# ML estimates for materials that may not exist (not simulated directly)

When the LaSeF (0001)/HgCdTe₂ (100) [zincblende (110)] interface is calculated with ML-r²SCAN+rVV10 with HSE06 band edges, the valence band offset of the film with respect to the substrate is -0.76 eV.